At the ML-r2SCAN with HSE06 band edges level, the O vacancy in hexagonal Nb7BiO19 (space group P-6c2) (remark: further charges may be stable) shows a charge-state transition level (+1/0) referenced to the VBM of 3.35 eV.
At the ML-DD-RSH-CAM level, substitutional B on the Sn site in orthorhombic Sn7TiO16 (space group Immm) (remark: further charges may be stable) shows a charge-state transition level (+1/0) referenced to the VBM of 1.46 eV.
According to ML-DD-RSH-CAM, substitutional Cl on the S site in monoclinic TlAsS2 (space group Cc) (remark: further charges may be stable) has a charge-state transition level (+1/0) referenced to the VBM of 1.34 eV.
At the ML-HSE06 level, substitutional Zn on the Mn site in monoclinic MnAg2SiSe4 (space group Pc) (remark: further charges may be stable) shows a charge-state transition level (+1/0) referenced to the VBM of 0.01 eV.
According to ML-HSE06, substitutional P on the Te site in cubic MgTe (magnesium telluride) (space group F-43m) (remark: further charges may be stable) has a charge-state transition level (+1/0) referenced to the VBM of 0.58 eV.
At the ML-r2SCAN with HSE06 band edges level, substitutional N on the O site in trigonal Mg2SiO4 (magnesium orthosilicate) (space group P-3m1) (remark: further charges may be stable) shows a charge-state transition level (+1/0) referenced to the VBM of 1.17 eV.
According to ML-r2SCAN with HSE06 band edges, interstitial S in BeS (space group F-43m) (remark: further charges may be stable) has a charge-state transition level (+1/0) referenced to the VBM of 0.81 eV.
According to ML-r2SCAN with HSE06 band edges, substitutional F on the Se site in monoclinic GeIrSe (space group P21) (remark: further charges may be stable) has a charge-state transition level (+1/0) referenced to the VBM of 0.55 eV.
According to ML-r2SCAN with HSE06 band edges, substitutional Si on the Ga site in triclinic Ga3ZnON3 (space group P1) (remark: further charges may be stable) has a charge-state transition level (+1/0) referenced to the VBM of 2.59 eV.
According to ML-HSE06, the Y vacancy in cubic In3YO6 (space group Ia-3) (remark: further charges may be stable) has a charge-state transition level (+1/0) referenced to the VBM of 1.35 eV.
According to ML-r2SCAN with HSE06 band edges, interstitial Ba in orthorhombic Al4BaS7 (space group Pmn21) (remark: further charges may be stable) has a charge-state transition level (+1/0) referenced to the VBM of 3.54 eV.
According to ML-r2SCAN+rVV10 with HSE06 band edges, interstitial Al in rhombohedral Al2CaSb2 (space group R-3m) (remark: further charges may be stable) has a charge-state transition level (+1/0) referenced to the VBM of 0.29 eV.
According to ML-HSE06, interstitial Se in monoclinic Mg2HgSe3 (space group Cc) (remark: further charges may be stable) has a charge-state transition level (+1/0) referenced to the VBM of 0.57 eV.
At the ML-r2SCAN+rVV10 with HSE06 band edges level, Sb on Ge's site in La3CuGeSe7 (space group P63) (remark: further charges may be stable) shows a charge-state transition level (+1/0) referenced to the VBM of 1.21 eV.
At the ML-HSE06 level, the Na vacancy in wolframite-type W2ScNaO8 (remark: further charges may be stable) shows a charge-state transition level (+1/0) referenced to the VBM of 0.71 eV.
According to ML-DD-RSH-CAM, Si on Sb's site in ScPtSb (space group F-43m) (remark: further charges may be stable) has a charge-state transition level (+1/0) referenced to the VBM of 0.01 eV.